ML-r2SCAN with hybrid band edges gives amorphous Ta0.5Y0.5O1.07C0.46 on InGaAs2 (remark: a learned potential made the glass; this method failed a lab check) an electron barrier of 2.02 eV.
ML-r²SCAN predicts that BeO3Zn2 in C2/c, No. 15 has a shear modulus of 57 GPa.
ML-r²SCAN gives amorphous Sn0.09Si0.28Sb0.13Te0.5 (remark: a learned potential made the glass) a static dielectric constant of 20.8.
ML-r2SCAN+rVV10 predicts that a neutral missing Se atom (v_Se) in Cu2Se2SiTe2Zn in Fmm2, No. 42 (μ_Se at the Se-rich limit) has a formation energy of 2.75 eV.